Within ML-r2SCANh, Sr2Ca3P4 (space group P21/c) is found to have a static relative permittivity of 16.3.
Within ML-r2SCAN with HSE06 band edges, diamond(001) covered by Mg (remark: this method failed a lab check) is found to have a φBn of 4.47 eV.